Estimates, from a fitted model

Columns: ML-estimated forbidden gap [electronvolts]; ML-estimated thermal conductivity [W/(m K)]; ML-estimated rigidity modulus [gigapascals]; ML-estimated formation enthalpy [eV/atom]; ML-estimated incompressibility [GPa]
BaGa$_2$SiSe$_6$ 2.82, 0.65, 20.0, -1.1, 40
Sr0.9Ca0.1CO3 6.60, 1.13, 30.8, -2.5, 62
Dy(SmTe$_2$)$_3$ 0.54, 0.75, 26.7, -1.6, 54
Sn$_{0.001}$Pb$_{0.7}$Se$_{1.299}$ 0.57, 0.92, 19.7, -0.35, 54
Cd$_{0.5}$Zn$_{0.05}$S$_{0.5}$Se$_{0.95}$ 1.95, 0.85, 15.1, -0.37, 32
Sr$_{0.69}$Ba$_{0.31}$O 4.89, 2.76, 49.4, -3.0, 90
Ba$_2$V$_4$(SO$_6$)$_3$ 2.06, 1.95, 33.9, -2.3, 53
NaTbS$_3$ 2.34, 1.31, 19.8, -1.6, 40